Learned estimates of DFT results for known or invented materials.

At the ML model of the study of a defect (r²SCAN, against HSE06's band edges, with one trapped carrier's self-interaction removed) level, interstitial H in Y3Ga5O12 (Ia-3d) (remark: further charges may be stable) shows a defect formation energy E_f (E_F at midgap, most favorable chemical potentials) of 0.60 eV.